# A fitted model's guesses

VBrCl [P3m1]
functional: ML-r2SCAN+U+rVV10 and HSE06
electronic permittivity: 3.6